Properties predicted by machine learning for real and hypothetical materials (not calculations)

ML-r²SCAN gives the crystalline NbAlN2–a-HfO2 interface (remark: a learned potential made the glass; this method failed a lab check) an EWF of 3.92 eV. ML-DD-RSH-CAM predicts that a missing O atom (v_O) in bixbyite Ga2O3 (remark: further charges may be stable) has a trap level Et − Ev (+/0) of 4.57 eV. ML-r²SCAN gives the (041) face of Bi2 Sn1 Te4 in Cmcm, orthorhombic a VBM depth below vacuum of 5.04 eV. ML-HSE06 gives Bi7 F48 Ga1 Ta16 in P1, triclinic an estimated bandgap of 1.28 eV. ML-HSE06 gives Mg on Cu's site in CuScO2 in R-3m (remark: further charges may be stable) a trap level Et − Ev (0/-) of 2.90 eV. ML-r2SCAN+rVV10 with HSE06 band edges predicts that MgF2(100) on a BaZnO2(01-12) substrate has a valence band offset (MgF2 relative to BaZnO2) of -3.96 eV. ML-r²SCAN predicts that Er3Si5 on Ga2AsSb(110) has an energy per unit interface area of 0.05 J m⁻². ML-r2SCAN+rVV10 with HSE06 band edges predicts that As2Se3(010) on a Fe2O3(01-12) substrate has a valence band offset (As2Se3 relative to Fe2O3) of 0.92 eV. ML-r²SCAN predicts that the (112) surface of SrTm2O4 in Cmcm (from the bulk band edges) (remark: 4f levels left out) has a VBM depth below vacuum of 4.84 eV. ML-HSE06 with spin-orbit coupling where it matters, averaged at 300 K, over all directions gives Hg1 Pb1 Se3 Te1 in R-3m, rhombohedral an avg. mh* at the HSE06 level of 0.301 m_e. ML-r²SCAN gives Ba1 Cr1 Nb7 O26 Ta1 Te1 in C2/m, monoclinic a hole effective mass mh* of 7.8 m_e. ML-r²SCAN predicts that Ca1 Dy2 Te4 in P2/m, monoclinic has a static relative permittivity of 15.0.